Approximate values from a learned model.

ML-hybrid DFT (HSE06) gives Li<sub>3</sub>BiO<sub>4</sub>(10-1) (space group P2/c, #13) (from the bulk band edges) an ionization energy of 7.6 eV.
ML-DFT (r2SCAN) predicts that SrRh<sub>2</sub>(As<sub>2</sub>O<sub>7</sub>)<sub>2</sub>(-112) (space group P-1, #2) (from the bulk band edges) has an ionization energy of 6.7 eV.
ML-r2SCAN+rVV10 predicts that TlPuS<sub>2</sub>(0001) (space group R-3m, #166) (from the bulk band edges) has an ionization energy of 3.5 eV.
ML-hybrid DFT (HSE06) gives C<sub>11</sub>H<sub>10</sub>CrO<sub>3</sub>(201) (space group P2<sub>1</sub>/m, #11) (from the bulk band edges) an ionization energy of 5.9 eV.
ML-r2SCAN+U gives NiTiF<sub>6</sub>(110) (space group Fm-3m, #225) (from the bulk band edges) an ionization energy of 9.9 eV.
ML-hybrid DFT (HSE06) predicts that Li<sub>2</sub>(OH)I(001) (space group Pnma, #62) (from the bulk band edges) has an ionization energy of 7.0 eV.
ML-hybrid DFT (HSE06) predicts that YVO<sub>4</sub>(110) (space group I4<sub>1</sub>/amd, #141) (from the bulk band edges) has an ionization energy of 8.9 eV.
ML-DFT (r2SCAN) gives MgZnSiO<sub>4</sub>(211) (space group Imma, #74) (from the bulk band edges) an ionization energy of 6.9 eV.
ML-r2SCAN+U predicts that the (001) face of Sr<sub>2</sub>MnAl<sub>2</sub>Si<sub>3</sub>O<sub>12</sub>(OH) (space group P2<sub>1</sub>/m, #11) (from the bulk band edges) has an ionization energy of 5.8 eV.
ML-hybrid DFT (HSE06) predicts that Hf<sub>7</sub>Sn<sub>8</sub>GeO<sub>32</sub>(10-1) (space group P2/m, #10) (from the bulk band edges) has an ionization energy of 8.5 eV.
ML-r2SCAN+rVV10 predicts that Mg(OH)F(010) (space group P2<sub>1</sub>/c, #14) (from the bulk band edges) has an ionization energy of 6.8 eV.
ML-hybrid DFT (HSE06) gives Ag<sub>2</sub>Hf(BO<sub>3</sub>)<sub>2</sub>(103) (space group C2/m, #12) (from the bulk band edges) an ionization energy of 6.8 eV.
ML-hybrid DFT (HSE06) predicts that W<sub>7</sub>Te<sub>12</sub>S<sub>14</sub>(0001) (space group P3, #143) (from the bulk band edges) has an ionization energy of 5.1 eV.
ML-hybrid DFT (HSE06) predicts that Na<sub>2</sub>MgGeS<sub>4</sub>(010) (space group Pmn2<sub>1</sub>, #31) (from the bulk band edges) has an ionization energy of 5.9 eV.
ML-hybrid DFT (HSE06) predicts that BaTiO<sub>3</sub>(100) (space group Pnma, #62) (from the bulk band edges) has an ionization energy of 6.9 eV.
ML-hybrid DFT (HSE06) predicts that the (011) surface of CsSbCl4 (space group P-1) (from the bulk band edges) has an ionization energy of 7.1 eV.
ML-DFT (r2SCAN) gives the (12-32) surface of Hf3N4 (space group R-3m) (from the bulk band edges) an ionization energy of 4.5 eV.
ML-hybrid DFT (HSE06) gives the (111) surface of Ca2AlTaO6 (space group Fm-3m) (from the bulk band edges) an ionization energy of 5.5 eV.
ML-r2SCAN+rVV10 gives RaTe(110) (space group Fm-3m, #225) (from the bulk band edges) an ionization energy of 4.6 eV.
ML-DFT (r2SCAN) predicts that Li<sub>8</sub>Pa<sub>2</sub>CuO<sub>10</sub>(001) (space group C2/m, #12) (from the bulk band edges) has an ionization energy of 4.2 eV.
ML-DFT (r2SCAN) gives the (011) face of Rb<sub>2</sub>BiWO<sub>4</sub>(PO<sub>4</sub>) (space group Ibca, #73) (from the bulk band edges) an ionization energy of 5.5 eV.
ML-DFT (r2SCAN) predicts that the (121) surface of FeSbO4 (space group P2/c) (from the bulk band edges) has an ionization energy of 7.7 eV.
ML-r2SCAN+U gives the (301) surface of Ni2CoMoO6 (space group P21) (from the bulk band edges) an ionization energy of 6.6 eV.
ML-DFT (r2SCAN) gives the (-111) surface of KNa11BiNb3O16 (space group P1) (from the bulk band edges) an ionization energy of 4.7 eV.